Values estimated by a neural network for known or invented materials (not calculations).

amorphous Hf45Si29La26 oxynitride with 47% N / ML-r²SCAN+rVV10 (remark: a learned potential made the glass) / formation energy per atom: -2.57 eV per atom
amorphous 37.8K2O·42.5ZrO2·10.2Sc2O3·9.4Y2O3 / ML-r²SCAN+rVV10 (remark: a learned potential made the glass) / formation energy per atom: -3.07 eV per atom
amorphous Co37B42Fe21 / ML-r2SCAN (remark: a learned potential made the glass) / formation energy per atom: -0.04 eV per atom
amorphous Si81Mo14La5 oxide / ML-r²SCAN+rVV10 (remark: a learned potential made the glass) / formation energy per atom: -2.92 eV per atom
amorphous Ba63Hf37 oxide / ML-r²SCAN+rVV10 (remark: a learned potential made the glass) / formation energy per atom: -3.36 eV per atom
amorphous Ge29As20Se51 / ML-r²SCAN+rVV10 (remark: a learned potential made the glass) / formation energy per atom: -0.12 eV per atom
amorphous Ta66La34 oxide / ML-r²SCAN+rVV10 (remark: a learned potential made the glass) / formation energy per atom: -3.32 eV per atom
amorphous 88.9CaO·11.1Y2O3 / ML-r²SCAN+rVV10 (remark: a learned potential made the glass) / formation energy per atom: -3.14 eV per atom
amorphous 55ZnO·45SiO2 / ML-r²SCAN+rVV10 (remark: a learned potential made the glass) / formation energy per atom: -2.34 eV per atom
amorphous As37Sb31Se32 / ML-r²SCAN+rVV10 (remark: a learned potential made the glass) / formation energy per atom: 0.00 eV per atom
amorphous Zr67Ta16Hf10Al7 oxide / ML-r²SCAN+rVV10 (remark: a learned potential made the glass) / formation energy per atom: -3.54 eV per atom
amorphous Ge24Si30S46 / ML-r²SCAN+rVV10 (remark: a learned potential made the glass) / formation energy per atom: -0.30 eV per atom
Co55Y33B12 glass / ML-r2SCAN (remark: a learned potential made the glass) / formation energy per atom: -0.04 eV per atom
amorphous Zr0.36Hf0.23Al0.22Si0.19O1.569N0.214 / ML-r²SCAN+rVV10 (remark: a learned potential made the glass) / formation energy per atom: -3.18 eV per atom
amorphous As25Te32S43 / ML-r²SCAN+rVV10 (remark: a learned potential made the glass) / formation energy per atom: 0.03 eV per atom
amorphous 68.6SiO2·12.2Al2O3·15.1SrO·4.1Li2O / ML-r²SCAN+rVV10 (remark: a learned potential made the glass) / formation energy per atom: -3.08 eV per atom
amorphous Si89Ta11 oxynitride with 91% N / ML-r²SCAN+rVV10 (remark: a learned potential made the glass) / formation energy per atom: -1.25 eV per atom
amorphous La0.73Ca0.27O0.831N0.356 / ML-r²SCAN+rVV10 (remark: a learned potential made the glass) / formation energy per atom: -2.70 eV per atom
amorphous B61Nb39 oxide / ML-r²SCAN+rVV10 (remark: a learned potential made the glass) / formation energy per atom: -2.63 eV per atom
amorphous Si47Mg23Zr19B11 oxide / ML-r²SCAN+rVV10 (remark: a learned potential made the glass) / formation energy per atom: -3.06 eV per atom
amorphous In62Zn34Ge4 oxide / ML-r²SCAN+rVV10 (remark: a learned potential made the glass) / formation energy per atom: -1.70 eV per atom
amorphous Te67Al33 oxide / ML-r²SCAN+rVV10 (remark: a learned potential made the glass) / formation energy per atom: -1.69 eV per atom
amorphous Mo25P75 (at.%) / ML-r2SCAN (remark: a learned potential made the glass) / formation energy per atom: -0.19 eV per atom
amorphous 34.2La2O3·47HfO2·18.8TiO2 / ML-r²SCAN+rVV10 (remark: a learned potential made the glass) / formation energy per atom: -3.72 eV per atom